Values estimated by a neural network for possibly hypothetical materials.

Fddd Ag2SO4(011)/P4/nmm NaMgAs(101) interface by ML-r2SCAN+rVV10 -> shortest distance across 2.05 Å